| Formula | Space group | Theory | Result |
|---|---|---|---|
| CsTa₇Nb₂₁C₃₃ | P4̄3m, No. 215 | ML-r2SCAN meta-GGA | plasma energy 3.20 eV |
| Ca₆Sn₂Te₂Ir | C2/m, No. 12 | ML-r2SCAN meta-GGA | plasma energy 1.61 eV |
| Cr₂₃Os₆ | Fm3̄m, No. 225 | ML-r2SCAN meta-GGA | plasma energy 1.65 eV |
| Ba16Sr12In3Ga12Cu9 | P-4m2 | ML-r2SCAN meta-GGA | plasma energy 1.51 eV |
| Ni₂Rh₃Ag | P4/mmm, No. 123 | ML-r2SCAN meta-GGA | plasma energy 5.78 eV |
| Cr₃NC₂ | P6₃/mmc, No. 194 | ML-r²SCAN, from the Fermi surface | ⟨ω_p⟩ 3.96 eV |
| Ba₂ScMg₃Sn₄ | C2/m, No. 12 | ML-r2SCAN meta-GGA | plasma energy 2.36 eV |
| Pt₄AgSn₅ | Cmcm, No. 63 | ML-r2SCAN meta-GGA | plasma energy 5.18 eV |
| Pr₂Ti₈GeO₆ | I4/mmm, No. 139 | ML-r2SCAN meta-GGA | plasma energy 2.37 eV |
| Pt6AgBi2 | C2/m | ML-r2SCAN meta-GGA | plasma energy 3.46 eV |
| Sc₈Fe₂Au | C2, No. 5 | ML-r2SCAN meta-GGA | plasma energy 1.25 eV |
| Zr₆GeCS₆ | P2₁/m, No. 11 | ML-r2SCAN meta-GGA | plasma energy 2.62 eV |
| La₇AgMn₈O₂₃ | Amm2, No. 38 | ML-r²SCAN+U | plasma energy 2.14 eV |
| Ba₃YIn₄ | P4/mmm, No. 123 | ML-r2SCAN meta-GGA | plasma energy 3.66 eV |
| SrTi₂GaSi | P4/nmm, No. 129 | ML-r2SCAN meta-GGA | plasma energy 2.50 eV |
| TbNiGa₄ | Cmcm, No. 63 | ML-r2SCAN meta-GGA | plasma energy 4.74 eV |
| MnPdAs₂ | Pmc2₁, No. 26 | ML-r2SCAN meta-GGA | plasma energy 3.11 eV |
| Y₂Sc₃Pt₄ | P2₁/c, No. 14 | an ML model of the bands' velocities (r²SCAN, with PBEsol's spin-orbit correction) | plasma energy ħω_p (r2SCAN) 1.96 eV |
| Fe₁₂Cr₅C₁₅ | Fmmm, No. 69 | ML-r2SCAN meta-GGA | plasma energy 2.11 eV |
| FeGa2 | Pmmn | ML-r2SCAN meta-GGA | plasma energy 2.22 eV |
| Sc2MnFe3 | R-3m | ML-r2SCAN meta-GGA | plasma energy 3.13 eV |
| Fe3Co3CuPt8Rh | P4/nbm | ML-r2SCAN meta-GGA | plasma energy 5.50 eV |
| Cu₇O₃ | P4/mmm, No. 123 | ML-r2SCAN meta-GGA | plasma energy 1.65 eV |
| PdRe12Cu3 | P4/mmm | ML-r2SCAN meta-GGA | plasma energy 4.35 eV |
| Y₅Rh₆In | Immm, No. 71 | ML-r2SCAN meta-GGA | plasma energy 3.41 eV |
| BaLa₄ScCu₉Ir₄ | C2/m, No. 12 | ML-r2SCAN meta-GGA | plasma energy 2.69 eV |
| Y₂ScAs₃Pt₁₁Au | Cmcm, No. 63 | ML-r2SCAN meta-GGA | plasma energy 3.12 eV |
| ScIn6Zn6 | Immm | ML-r2SCAN meta-GGA | plasma energy 5.39 eV |
| NdCuAl₃ | I4mm, No. 107 | ML-r2SCAN meta-GGA | plasma energy 4.52 eV |
| LaRu₂Si | Cmcm, No. 63 | ML-r2SCAN meta-GGA | plasma energy 3.22 eV |
| Hf₅Ge₂Sb | I4/mcm, No. 140 | ML-r2SCAN meta-GGA | plasma energy 2.72 eV |
| Pu3Fe14PW | I4mm | ML-r2SCAN meta-GGA | plasma energy 2.07 eV |